Output of a DFT surrogate for possibly hypothetical materials (not first-principles results)

- Na2Be2Ni7MgAl12O36 (space group Pm, #6): ML-r2SCAN largest atom-resolved magnetic moment 1.28 μ_B
- Sr2Br3Cl (space group C2/m, #12): ML-r2SCAN+rVV10 shifted to the HSE06 gap long-wavelength index of refraction 1.71